* Cu5MgGe2O8 [C2/m], Zn on Cu's site: ML-hybrid DFT (HSE06) (remark: further charges may be stable) (−/0) CTL above the VBM 2.2 eV
* SnTa₂O₆ [No. 15], Ta-site W (WTa): ML-hybrid DFT (HSE06) (remark: further charges may be stable) (−/0) CTL above the VBM 2.2 eV
* Ca3WO6 [R-3], interstitial H: ML-DD-RSH-CAM (remark: further charges may be stable) (−/0) CTL above the VBM 5.7 eV
* C₉H₁₁N₃O₂S [No. 9], C vacancy (VC): ML-r²SCAN with HSE06 band edges (remark: further charges may be stable) (−/0) CTL above the VBM 3.3 eV
* Ca₄Nb₂O₉ [No. 14], interstitial H atom (Hᵢ): ML-DD-RSH-CAM (remark: further charges may be stable) (−/0) CTL above the VBM 5.6 eV
* silver nitrate [No. 161], O-site As (AsO): ML-r²SCAN with HSE06 band edges (remark: further charges may be stable) (−/0) CTL above the VBM 2.2 eV
* CuBeGaSe₃ [No. 8], Ga-site Mg (MgGa): ML-r²SCAN with HSE06 band edges (remark: further charges may be stable) (−/0) CTL above the VBM 0.1 eV
* Li4Ca2MgGe2N6 [C2/m], N vacancy: ML-hybrid DFT (HSE06) (remark: further charges may be stable) (−/0) CTL above the VBM 3.4 eV
* lanthanum oxyorthosilicate [No. 62], La on the Si site (LaSi): ML-DD-RSH-CAM (remark: further charges may be stable) (−/0) CTL above the VBM 2.4 eV
* Ba₂Ti₄O₉F₂ [No. 12], O-site P (PO): ML-hybrid DFT (HSE06) (remark: further charges may be stable) (−/0) CTL above the VBM 3.1 eV
* CsRbSiSe2S [C2/m, no. 12], substitutional Zn impurity at the Cs site: ML-r²SCAN+rVV10 with HSE06 band edges (remark: further charges may be stable) (−/0) CTL above the VBM 2.1 eV
* Ta₂VP₃O₁₅ [No. 19], O self-interstitial (Oᵢ): ML-r²SCAN with HSE06 band edges (remark: further charges may be stable) (−/0) CTL above the VBM 2.4 eV
* zirconium disulfide [No. 164], Zr-site Ni (NiZr): ML-r²SCAN+rVV10 with HSE06 band edges (remark: further charges may be stable) (−/0) CTL above the VBM 0.7 eV
* Zr₂Pt₂GaBi [No. 122], Bi-site Sb (SbBi): ML-hybrid DFT (HSE06) (remark: further charges may be stable) (−/0) CTL above the VBM 1.2 eV
* Cu2ZnSiTe4 [I-42m], Zn vacancy: ML-r²SCAN+rVV10 with HSE06 band edges (remark: further charges may be stable) (−/0) CTL above the VBM 0.0 eV
* α-PbO2-type magnesium fluoride, F vacancy (VF): ML-hybrid DFT (HSE06) (remark: further charges may be stable) (−/0) CTL above the VBM 8.5 eV
* BaSrZn₄Sn₂S₈ [No. 20], Ba-site K (KBa): ML-r²SCAN+rVV10 with HSE06 band edges (remark: further charges may be stable) (−/0) CTL above the VBM 0.1 eV
* BaMg₂Bi₂ [No. 164], Mg-site Li (LiMg): ML-r²SCAN+rVV10 with HSE06 band edges (remark: further charges may be stable) (−/0) CTL above the VBM 0.0 eV
* tungsten sulfoselenide [No. 187], Se on the W site (SeW): ML-r²SCAN+rVV10 with HSE06 band edges (remark: further charges may be stable) (−/0) CTL above the VBM 1.0 eV
* Sr₃Al₂P₄ [No. 15], Al-site Ti (TiAl): ML-r²SCAN with HSE06 band edges (remark: further charges may be stable) (−/0) CTL above the VBM 1.8 eV
* SnTe [R3m], interstitial Sn: ML-DD-RSH-CAM (remark: further charges may be stable) (−/0) CTL above the VBM 0.4 eV
* CuAlSnSe₄ [No. 82], Sn-site Ni (NiSn): ML-hybrid DFT (HSE06) (remark: further charges may be stable) (−/0) CTL above the VBM 0.2 eV
* CsNpWO₆ [No. 74], Np vacancy (VNp): ML-hybrid DFT (HSE06) (remark: further charges may be stable) (−/0) CTL above the VBM 1.0 eV
* Zr2Pt2GaSb [I-42d], Sn on Sb's site: ML-r²SCAN with HSE06 band edges (remark: further charges may be stable) (−/0) CTL above the VBM 0.0 eV